a SrTa₂N₃(011̄2) slab (space group P3̄m1) was studied in ML-r2SCAN meta-GGA, where its work function Φ equals 2.2 eV.